Learned estimates of DFT results (not calculations):

Within ML-r2SCAN meta-GGA, SrGe2In (space group R-3m) is found to have a 633 nm reflectance of 48 %.
tetragonal Ca8V3As4P5 (space group #82) was studied in ML-r2SCAN meta-GGA, where its 633 nm reflectance equals 32 %.
Sr2Ca6Au3 (space group P-62m) was studied in ML-r2SCAN meta-GGA, where its 633 nm reflectance equals 71 %.
Within ML-r2SCAN meta-GGA, orthorhombic B2YPd2ZnCa3 (space group #38) is found to have a 633 nm reflectance of 56 %.
Pd4Sn3 (space group I4/mmm) was studied in ML-r2SCAN meta-GGA, where its 633 nm reflectance equals 64 %.
Within ML-r2SCAN meta-GGA, TaNbZn (space group Fmm2) is found to have a 633 nm reflectance of 59 %.
orthorhombic Ti21V14Si3Mo2N40 (space group #38) was studied in ML-r2SCAN meta-GGA, where its 633 nm reflectance equals 54 %.
Within ML-r2SCAN meta-GGA, tetragonal RuGa8Al5 (space group #82) is found to have a 633 nm reflectance of 67 %.
tetragonal CaLa2SnO (space group #123) was studied in ML-r²SCAN+rVV10, where its 633 nm reflectance equals 37 %.
Within ML-r2SCAN meta-GGA, cubic AgMn2S4 (space group #227) is found to have a 633 nm reflectance of 32 %.
Within ML-r2SCAN meta-GGA, La6YZn6Ga12 (space group Ibam) is found to have a 633 nm reflectance of 59 %.
Within ML-r2SCAN meta-GGA, tetragonal Ag2Au3Zn3 (space group #99) is found to have a 633 nm reflectance of 85 %.
triclinic Sc6IrC (space group #2) was studied in ML-r2SCAN meta-GGA, where its 633 nm reflectance equals 47 %.
Within ML-r2SCAN meta-GGA, monoclinic Sc5Zn (space group #12) is found to have a 633 nm reflectance of 51 %.
monoclinic CaSi3Pd4 (space group #8) was studied in ML-r2SCAN meta-GGA, where its 633 nm reflectance equals 56 %.
monoclinic NaMg2Ta (space group #12) was studied in ML-r2SCAN meta-GGA, where its 633 nm reflectance equals 60 %.